Estimated by a model fitted to DFT

According to ML-r²SCAN+rVV10, orthorhombic YGe(001) on a γ′-Cu3Al(001) substrate has a work of separation of 2.1 J/m². At the ML-r²SCAN+rVV10 level, hexagonal SrAg5(0001) on an orthorhombic lead(II) oxide (100) substrate (remark: this method failed a lab check: work of separation) shows a work of separation of 0.6 J/m².